Machine-learning estimates, not calculations

crystal & space group & case & method & remark & result \\
\hline
polar orthorhombic HfO2 & - & P-on-Hf substitution and one Re atom in place of a host Hf atom side by side & ML-HSE06 & - & association energy for P_Hf(0) + Re_Hf(0) → P_Hf–Re_Hf(0) 0.63 eV \\
3C-SiC & F-43m & Cl_C-P_Si complex & surrogate HSE06 & shallow levels aren't counted & ε(+2/+1) − E_V 2.04 eV \\